All results below come from a machine-learned surrogate that estimates what the named method would give; none is a calculation or measurement. Some random noise has been added.

Surrogate r2SCAN+rVV10 interfacial work of separation for the Sb(0001)/TiO2(110) (rutile structure) junction incorporating N at a dose of 5.2e14 cm^-2 (remark: this method failed a lab check: a work of adhesion's change between two substrates): about 0.41 J/m2.
Within surrogate r2SCAN, the minimum segregation energy (interface minus semiconductor interior, at the most favourable site) for an interface between Rh2Ge (Co2Si type) and Si(001) containing a single Hf interstitial (remark: an idealized interface) comes to -3.4 eV.
For an extra Cu atom between lattice sites attached to a complex of one vacancy and three Se on adjoining lattice sites in Si (remark: all defects neutral), the surrogate HSE06 stepwise interstitial binding energy is 2.0 eV.
Property: pairing energy (isolated neutral defects minus neutral pair, positive if bound); system: a defect pair in WSe2 (P63/mmc) with one F atom in place of a host Se atom next to a single Na atom replacing W; surrogate HSE06 value: 2.69 eV.
The predicted work of separation (relaxed, with the impurity staying on whichever surface gives the lower energy) for a film of Nb(110) on CrB-type NbB(111) with 0.69 ML of O at the interface (remark: this method has passed no lab check, and failed one on pairs that react), using surrogate r2SCAN+rVV10, is about 2.3 J/m2.
Using surrogate r2SCAN+rVV10, we find that the film-substrate work of separation (including relaxation, with the impurity remaining on the surface where it is more stable) for Pb(001) on TaSi2(11-21) (C40 structure) with 2.6 atoms of O per square nanometre where the two meet (remark: this method has passed no lab check, and failed one on pairs that react) is 1.0 J/m2.
Applied to the S interstitial at the interface that Ge(111) forms with Gd3Si5 (AlB2 type with ordered vacancies) (remark: an idealized interface), surrogate r2SCAN gives the interface segregation energy as -5.1 eV.
For a system consisting of the S_O substitutional defect directly beside the O interstitial in In2O3, the surrogate HSE06 pairing energy (isolated neutral defects minus neutral pair, positive if bound) is 0.0 eV.
